Rough figures, taken from calculations and perturbed at random.

Density functional theory with approximate r2SCAN with hybrid band edges puts the electron barrier for amorphous Al0.5Si0.5N1.17 on 4H-SiC (remark: a learned potential made the glass; this method failed a lab check: barrier for electrons) at 1.55 eV.
This section concerns the interface between copper dialuminide and diamond(001) (remark: this method failed its lab check), whose electron barrier in approximate r2SCAN with HSE06 band edges is 5.19 eV.
Using approximate r2SCAN with HSE06 band edges, we find that the electron barrier for the interface between titanium and zinc telluride (001) (remark: this method failed a lab check: a barrier's change between two contacts on one III–V crystal; this method failed a lab check: a barrier's change between two nitrides or other such compounds on Si or Ge) is 1.09 eV.
[approximate r2SCAN with HSE06 band edges] The electron barrier for the interface between YGa and β-Ga2O3(010) (remark: this method failed its lab check) is about -0.13 eV.
The approximate r2SCAN with HSE06 band edges electron barrier for ScGa2 on 3C-SiC(001) (remark: this method failed its lab check) is about 0.23 eV.
